Surrogate-model predictions

| Compound | Functional | Remark | Result |
|---|---|---|---|
| cubic BaO(100)/cubic InAs(100) interface | estimated r2SCAN+rVV10 | - | separation work 0.71 J/m^2 |
| I4/mmm Y2BiO2(103) on I41/amd Mo2N(100) | estimated r2SCAN+rVV10 | - | separation work 1.92 J/m^2 |
| cubic ScNi2(100)/cubic Y2Ti2O7(100) interface | estimated r2SCAN+rVV10 | this method failed a lab check: work of separation | separation work 2.7 J/m^2 |
| Cu3Au(111) on FeSi-type RhSi(110) | estimated r2SCAN+rVV10 | this method has passed no lab check, and failed one on pairs that react | ideal work of separation (W_sep) 2.79 J/m^2 |
| cubic Cu3VS4(110)/orthorhombic NdRhO3(100) interface | estimated r2SCAN+rVV10 | - | separation work 1.39 J/m^2 |
| hexagonal NbSi2(10-10)/tetragonal CaZnF4(101) interface | estimated r2SCAN+rVV10 | this method failed a lab check: work of separation | separation work 1.67 J/m^2 |
| cubic Au(100)/cubic ZnSe2(100) interface | estimated r2SCAN+rVV10 | this method failed a lab check: work of separation | separation work 0.88 J/m^2 |
| In(101) on Ca-ended CaTiO3(010) (orthorhombic perovskite structure) | estimated r2SCAN+rVV10 | this method failed a lab check: a work of adhesion's change between two substrates | ideal work of separation (W_sep) 0.56 J/m^2 |
| hexagonal Pd2Si(0001)/rhombohedral YI3(0001) interface | estimated r2SCAN+rVV10 | this method failed a lab check: work of separation | separation work 0.46 J/m^2 |
| tetragonal SrAu2O4(100)/cubic ZnGa2O4(111) interface | estimated r2SCAN+rVV10 | - | separation work 2.37 J/m^2 |
| W(111) (Pm-3n)/cubic Cs2PtCl6(111) interface | estimated r2SCAN+rVV10 | this method failed a lab check: work of separation | separation work 1.65 J/m^2 |
| cubic Ir(100)/cubic Na2S(111) interface | estimated r2SCAN+rVV10 | this method failed a lab check: work of separation | separation work 0.77 J/m^2 |